Estimates, from a fitted model

Columns: ML-estimated enthalpy of formation ΔH_f [eV/atom]; ML-estimated thermal conductivity [W/(m K)]; ML-estimated bulk modulus K [GPa]; ML-estimated Young modulus [GPa]; ML-estimated atomic volume Ω [Å³/atom]
RbC3, 0.12 8.1 23.9 26.2 21.4
PtHo2, -0.99 5.4 85 71 24.2
Mn3Sb1.4625N0.4875, -0.18 2.87 64 92 16.30
Na3CNO6, -1.37 1.37 30.4 36.3 12.17
Ca3O4, -2.89 6.3 108 146 13.71
TaAs3, -0.42 7.8 128 209 18.22
Cs2PdO2, -1.20 1.56 49.6 54 21.7
FI (space group P21/c), -0.85 1.23 11.5 18.6 25.2
TbP3O9, -2.86 2.52 59 81 13.64
SnH, 0.15 11.7 21.6 36.8 20.6
Sm6B5Br3O15 (space group P6_3/m, hexagonal), -3.23 2.21 98 110 13.95
AuRhAl2, -0.73 12.6 170 188 14.68
RhN2, 0.20 77 306 450 8.89
FeCl, -0.83 3.18 32.6 38.4 19.20
Sm4Sr6TeO14, -3.21 1.19 103 129 16.33
Ba2YCu3S0.548O6.302, -2.25 1.44 81 97 15.31
Tb0.01Gd0.99CoO2.968, -2.60 5.0 182 238 10.55
Cu1.96Se0.06S0.94, -0.27 0.89 87 60 15.36
RbBi, -0.44 0.86 14.9 18.4 43.5
SbHF6, -2.23 2.59 8.4 21.1 13.70
Fe3NaCl10, -1.19 1.48 18.8 23.1 23.9
O8S7.938Te0.162, -0.84 2.79 11.3 17.5 19.07
V0.97As0.03S1.043, -1.15 5.5 111 169 14.38
Ti0.8Si0.2O2, -3.23 3.65 183 196 11.22